Compound	Symmetry	Functional	Result
rhombohedral Sc2AuN	R3m, #160	ML-DFT (r2SCAN)	product of resistivity and mean free path 18 ×10⁻¹⁶ Ω m²
monoclinic SrAgCrF6	P21/c, #14	ML-r2SCAN+U	maximum local magnetic moment 2.4 Bohr magnetons
hexagonal Mn3BeZnCr5B4N	P-6m2, #187	ML-optB86b-vdW	maximum local magnetic moment 1.5 Bohr magnetons
cubic Y3Rh4Si4	I-43m, #217	ML-DFT (r2SCAN)	λ_dip (reflectance) 467 nm